Surrogate-model predictions

{"formula": "monoclinic hafnium oxide", "sg": "P21/c", "case": "defect pair of Si incorporated on the Hf sublattice and the vanadium interstitial", "xc": "ML-DFT-HSE06", "binding energy E_b (Si(Hf)′ + vanadium(i)′ -> (Si(Hf)-vanadium(i))′′, isolated defects minus complex) [eV]": 1.49}
{"formula": "4H-SiC", "case": "K on Si's site next to N on C's site", "xc": "surrogate HSE06", "remark": "shallow levels aren't counted", "0/-1 level relative to the VBM [eV]": 1.31}
{"formula": "monoclinic ZrO2", "sg": "P21/c", "case": "extra O atom between lattice sites and the Cr interstitial on neighbouring sites", "xc": "estimated HSE06", "remark": "shallow levels aren't counted", "transition level above valence band (+4/+3) [eV]": 0.41}
{"formula": "diamond cubic Si", "case": "Be on Si's site next to Br on Si's site", "xc": "estimated HSE06", "binding energy of the pair in charge state -1 [eV]": 1.74}
{"formula": "β-Ga2O3", "case": "-2 state of Mo_Ga + V_Ga complex", "xc": "surrogate r2SCAN", "long-range migration barrier [eV]": 2.71}
{"formula": "wurtzite GaN", "sg": "P63mc", "case": "nearest-neighbor pair of a Li interstitial and interstitial H", "xc": "ML-estimated HSE06", "complex binding energy for total charge 0 [eV]": 1.02}
{"formula": "α-quartz SiO2", "case": "Sb on the Si site paired with a Cu atom at an interstitial site", "xc": "estimated HSE06", "energy released by the reaction Sb_Si(+1) + Cu_i(+2) → Sb_Si–Cu_i(+3) [eV]": -1.88}
{"formula": "Al2O3", "case": "W in interstitial configuration [+1], corundum", "xc": "estimated HSE06", "energy barrier for diffusion (excluding formation) [eV]": 2.84}
{"formula": "zinc-blende InP", "case": "diffusing Mn interstitials, q = +3", "xc": "surrogate r2SCAN", "long-range migration barrier [eV]": 1.13}
{"formula": "w-AlN", "case": "substitutional As on the N site next to Sc substituting for Al", "xc": "ML-HSE06", "binding energy (positive if they attract) (As_N(+3) + Sc_Al(0) + h⁺ → As_N–Sc_Al(+4)) [eV]": 0.66}
{"formula": "β-Si3N4", "case": "Sn on the Si sublattice immediately neighbouring one Na atom in place of a host Si atom", "xc": "ML-HSE06", "remark": "shallow levels aren't counted", "E_C − ε(-1/-2) [eV]": 3.5}
{"formula": "orthorhombic YF3", "case": "interstitial Se atoms [-2]", "xc": "ML-r2SCAN", "rate-limiting migration barrier [eV]": 1.05}
{"formula": "zinc-blende ZnS", "case": "Al on Zn's site next to Sr on Zn's site", "xc": "ML-HSE06", "binding energy in the neutral charge state [eV]": 0.1}
{"formula": "wurtzite ZnO", "case": "nearest-neighbour configuration of S substituting for O and Be at a site normally held by Zn", "xc": "ML-estimated HSE06", "binding energy for E_F pinned at mid-gap [eV]": 0.25}
{"formula": "HfZrO4", "case": "Fe_int^+1, ordered ferroelectric", "xc": "ML-estimated HSE06", "activation energy for migration [eV]": 1.91}
{"formula": "germanium", "case": "nearest-neighbor pair of a K_i interstitial and In in place of one Ge atom", "xc": "ML-estimated HSE06", "pair binding energy for a Fermi level at mid-gap [eV]": 0.43}